Formula; Theory; Remark; Result
Si0.58Zn0.33B0.09Ox glass; ML-r2SCAN+rVV10; a learned potential made the glass; mass density 3.0 g/cm^3
Ge–As–Se glass (39 at.% Ge, 21 at.% As and 40 at.% Se); ML-r2SCAN with HSE06's shift; "a learned potential made the glass; this method failed a lab check"; estimated Eg (Tauc) 0.9 eV